Provenance: each value below was estimated by a machine-learned model emulating the named method, and none was calculated or measured. Some random noise has been added.

The surrogate r2SCAN+rVV10 relaxed film-substrate work of separation for the Ru(0001)-on-GeO2(0001) (quartz structure) interface carrying a sheet density of 3.6e14 B atoms per cm² (remark: this method failed a lab check: a work of adhesion's change between two substrates) is about 1.60 J/m2.
Entry for Mo at an interstitial site paired with a single C atom replacing N at nearest-neighbour distance in orthorhombic Si2N2O (remark: all defects neutral): surrogate HSE06 defect-defect binding energy = 5.5 eV.
For Ge (Fd-3m) with one Au atom in place of a host Ge atom sitting right next to the B interstitial, we find the surrogate HSE06 neutral-pair binding energy (positive when the pair is more stable than its separate neutral parts) to be 1.9 eV.
Surrogate HSE06 | a defect pair in zinc-blende InP with interstitial O next to a single H atom replacing P | binding energy (separated minus paired, all defects neutral) | 2.29 eV
Next is the nearest-neighbour configuration of one Mn atom in place of a host Cu atom and an extra Pt atom between lattice sites in cuprite Cu2O (remark: all defects neutral), where surrogate HSE06 puts the pair binding energy at 2.5 eV.
At the surrogate HSE06 level, the neutral binding energy (referenced to the two isolated neutral defects, positive if pairing is favoured) for substitutional Cl on the O site and S at an interstitial site in adjacent positions in the hexagonal La2O3 lattice is 2.7 eV.
Q: What is the surrogate r2SCAN segregation energy (minimum dopant energy over interface sites minus its energy within the semiconductor) for the Te-on-Si substitution placed at the CaGe-on-Si(001) interface (remark: an idealized interface)? A: -2.9 eV.
System: the Ti5Sn3/Si(001) interface with Zn on the Si sublattice (remark: an idealized interface); functional: surrogate r2SCAN; interface segregation energy: about -1.9 eV.
The entry for Bi(0001) in contact with CoSi2(111) (fluorite structure) across an interface containing 8.2e14 F atoms per square centimetre (remark: not checked against measurements) records the surrogate r2SCAN relaxed work of adhesion as 0.0 J/m².
Here the segregation energy (best interface site versus semiconductor bulk, negative values favour pile-up) for YB2 (relaxed from COD 1510853) on Si(001) with substitutional Zn at the interface (remark: an idealized interface) is given by surrogate r2SCAN as -1.8 eV.
The value we adopt for the surrogate HSE06 pair binding energy of a single Au atom replacing Si directly beside interstitial Au in silicon (remark: all defects neutral) is 1.22 eV.
The table lists the surrogate HSE06 neutral-state binding energy for AlAs with a single N atom replacing As sitting right next to a single Ge atom replacing Al as 0.5 eV.
Using surrogate HSE06, we find that the binding energy (separated minus paired, all defects neutral) for wurtzite GaN containing Zr occupying one Ga site and O on the N sublattice as nearest neighbours is 0.8 eV.
Result for the V_C defect in 3C-SiC after capturing the Ru interstitial, surrogate HSE06 level, binding energy (cost of moving the two defects far apart, all species neutral): 5.2 eV.
The value we adopt for the surrogate r2SCAN interfacial segregation energy of substitutional C on the Si site sitting between the Er film and the Si(001) surface (remark: an idealized interface) is -1.2 eV.
